## LaCa3Mn8O16 (space group P1)
ML-r2SCAN+U results
theoretical density: 4.91 g/cm³

## orthorhombic Tb₂Pt₃Si₅ (space group Cmc2₁, no. 36)
ML-r2SCAN+rVV10 results
theoretical density: 10.3 g/cm³

## monoclinic NbMo₄Si₃ (space group Cm, no. 8)
ML-r²SCAN results
theoretical density: 7.94 g/cm³

## In17Pd18Pt4 (space group Pmmm)
ML-r²SCAN results
theoretical density: 11.5 g/cm³

## hexagonal TbSbSiO₆ (space group P6₃22, no. 182)
ML-r²SCAN results
theoretical density: 6.43 g/cm³

## monoclinic Na₃O₅ (space group C2/c, no. 15)
ML-r²SCAN results
theoretical density: 2.33 g/cm³

## orthorhombic Al₄SeTe₅ (space group Pmmn, no. 59)
ML-r²SCAN results
theoretical density: 4.24 g/cm³

## monoclinic K₂ZrNbSi₂O₈(PO₄) (space group Cc, no. 9)
ML-r²SCAN results
theoretical density: 3.19 g/cm³

## MgAu2Sn3 (space group P-4m2)
ML-r²SCAN results
theoretical density: 8.98 g/cm³

## Ta3W3B4 (space group Amm2)
ML-r²SCAN results
theoretical density: 16.2 g/cm³

## monoclinic KNaCoBr₄ (space group P2₁/m, no. 11)
ML-r2SCAN+U results
theoretical density: 3.35 g/cm³

## YH2Cl (space group R-3m)
ML-r2SCAN+rVV10 results
theoretical density: 3.67 g/cm³

## tetragonal MnRh₂Au₄ (space group P4/mmm, no. 123)
ML-r²SCAN results
theoretical density: 15.3 g/cm³

## orthorhombic ScRh₄Si₂ (space group Imm2, no. 44)
ML-r²SCAN results
theoretical density: 8.21 g/cm³

## rhombohedral CaCe₂Sc₂Pt₅ (space group R3̄m, no. 166)
ML-r2SCAN+rVV10 results
theoretical density: 10.9 g/cm³

## orthorhombic Cs₂ScSe₃ (space group Cmcm, no. 63)
ML-HSE06+D3 results
theoretical density: 4.45 g/cm³

## Ca3Ni4Mg2As2 (space group P-3m1)
ML-r²SCAN results
theoretical density: 4.33 g/cm³

## hexagonal Fe₆SnAs₂ (space group P6̄2m, no. 189)
ML-r²SCAN results
theoretical density: 7.91 g/cm³

## hexagonal DyOAl (space group P6̄2m, no. 189)
ML-r²SCAN results
theoretical density: 6.93 g/cm³

## triclinic Dy₁₄H₂₈N₂O₁₂Mn (space group P1̄, no. 2)
ML-r2SCAN+rVV10 results
theoretical density: 7.13 g/cm³

## monoclinic PtSi₇O₁₆ (space group C2, no. 5)
ML-r2SCAN0 results
theoretical density: 3.33 g/cm³

## orthorhombic Mg₃Rh₂Sn (space group Cmmm, no. 65)
ML-r²SCAN results
theoretical density: 6.54 g/cm³

## FrFeCrF6 (space group C2)
ML-r2SCAN+U results
theoretical density: 4.54 g/cm³

## triclinic Mg₈Zn₄Ga₁₇Co₆Ir₂ (space group P1, no. 1)
ML-GGA-PBEsol results
theoretical density: 6.98 g/cm³